{"compound": "CeRuGe₅", "space_group": "C2/m", "method": "ML-r²SCAN", "interband ε2 (5 eV)": 12.4}
{"compound": "Sr₆RhPd", "space_group": "I4/mmm", "method": "ML-r²SCAN", "interband ε2 (5 eV)": 1.98}
{"compound": "LaPd4P12", "space_group": "Im-3", "method": "ML-r²SCAN", "interband ε2 (5 eV)": 10.1}
{"compound": "SmCoAsO", "space_group": "P4/nmm", "method": "ML-r²SCAN+U", "interband ε2 (5 eV)": 6.36}
{"compound": "CaPd₂Mg₉", "space_group": "R-3m", "method": "ML-r²SCAN", "interband ε2 (5 eV)": 2.25}
{"compound": "ScTi2Ga5", "space_group": "I4/mmm", "method": "ML-r²SCAN", "interband ε2 (5 eV)": 13.5}
{"compound": "Sc₂Al₁₂Ga₂Ir₃Au₂", "space_group": "Cm", "method": "ML-r²SCAN", "interband ε2 (5 eV)": 9.2}
{"compound": "MgSc₆In", "space_group": "Pm-3", "method": "ML-r²SCAN", "interband ε2 (5 eV)": 6.05}
{"compound": "Zr10Cd2Sb3As3", "space_group": "Cm", "method": "ML-r²SCAN", "interband ε2 (5 eV)": 10.3}
{"compound": "Y2PtRu3", "space_group": "R-3m", "method": "ML-r²SCAN", "interband ε2 (5 eV)": 7.60}
{"compound": "Sr₂V₄Sb₃N₂", "space_group": "I4/mmm", "method": "ML-r²SCAN+rVV10", "interband ε2 (5 eV)": 8.17}
{"compound": "CaSc₂Ag₄", "space_group": "I4/mmm", "method": "ML-r²SCAN", "interband ε2 (5 eV)": 5.49}
{"compound": "Sr₂NiPd₃Sn₄", "space_group": "P-4m2", "method": "ML-r²SCAN", "interband ε2 (5 eV)": 6.26}
{"compound": "Fe₆SiAs₂", "space_group": "P-62m", "method": "ML-r²SCAN", "interband ε2 (5 eV)": 8.41}
{"compound": "Ba₂ZnGa₂", "space_group": "C2/m", "method": "ML-r²SCAN", "interband ε2 (5 eV)": 4.77}
{"compound": "Ta4GeB", "space_group": "P4/mcc", "method": "ML-r²SCAN", "interband ε2 (5 eV)": 11.6}